Machine-learning estimates, not calculations

Formula & Theory & Remark & Interfacial work of separation [J m⁻²] \\
\hline
CsCl-type NdZn(110) on top of monoclinic Pt5Se4(001) & ML-r2SCAN+rVV10 & - & 2.46 \\
fcc Pt(100) on top of tetragonal W2B(101) & ML-r2SCAN+rVV10 & - & 5.88 \\
cubic RuSi(100) on top of rock-salt TbN(100) & ML-r2SCAN+rVV10 & - & 2.8 \\
wolframite InNbO4(010) on top of rhombohedral RbTmO2(10-14) & ML-r2SCAN+rVV10 & - & 1 \\
hexagonal Hf(0001) on top of orthorhombic ZnSb(010) & ML-r2SCAN+rVV10 & this method failed a lab check: work of separation & 2.38 \\
ferroelectric orthorhombic HfO2(100) on top of tetragonal AgYTe2(001) & ML-r2SCAN+rVV10 & - & 0.75 \\
fcc Co(100) on top of cubic Rb2TeCl6(110) & ML-r2SCAN+rVV10 & this method failed a lab check: work of separation & 0.69 \\
Fm-3m Ir(111) on Fm-3m Mg2Si(111) & ML-r2SCAN+rVV10 & this method failed a lab check: work of separation & 3.12 \\
cubic TiN(100) on top of cubic YZn(110) & ML-r2SCAN+rVV10 & - & 2.01 \\
antiperovskite Ti3AlN(110) on top of perovskite LaLuO3(001) & ML-r2SCAN+rVV10 & this method failed a lab check: work of separation & 2.54 \\
I4/mmm In(001) on I4/mcm W5Si3(101) & ML-r2SCAN+rVV10 & - & 2.26 \\
tetragonal Ni2B(211) on top of cubic GaN(111)A & ML-r2SCAN+rVV10 & this method failed a lab check: work of separation & 3.81 \\
tetragonal AlGaAs2(001) [zincblende (100)] on top of cubic ZnSe(100) & ML-r2SCAN+rVV10 & - & 1.78 \\
Pm-3m Pd3Sn(100) on P63/mmc MoSe2(0001) & ML-r2SCAN+rVV10 & this method failed a lab check: work of separation & 1.44 \\
tetragonal W5Si3(110) on top of cubic Ir(111) & ML-r2SCAN+rVV10 & - & 5.52 \\
R-3m MoB2(01-12) on Fm-3m Ir(111) & ML-r2SCAN+rVV10 & - & 4.11 \\